Estimates, from a fitted model

Columns: ML-estimated thermal expansion coefficient [10⁻⁶ K⁻¹]; ML-estimated thermal conductivity [W/(m K)]; ML-estimated volume modulus [GPa]
Mg0.1Ti0.9, 9.9, 11, 95
TiGe (Fm-3m), 10.9, 8, 129
Ti2InNi, 12.2, 10, 122
CaCe2Se4O12 (P2_1/c), 15.1, 1.5, 47.0
Ag2Se0.96S0.04, 20.7, 0.29, 65
Al2CoS4, 11.8, 3.0, 67
Pb1.04Ca0.001C0.959O3, 24.5, 1.1, 61
Co0.84Zn0.16Fe2O4, 9.4, 7.4, 179
tribarium dinitride (Ba3N2), 16.0, 1.1, 36.7
Bi2SeCl2O11, 23.9, 1.0, 40.7
Cd0.8In0.2, 30.7, 72, 47.5
tellurium(IV) bromide (TeBr4), 36.0, 0.54, 10.4
Nb2CSe, 8.8, 20, 188
SrAs4Mn2Ni3, 17.1, 11, 72
Ti2RuMo2C3, 7.8, 18, 275
YTeO3, 11.8, 2.3, 89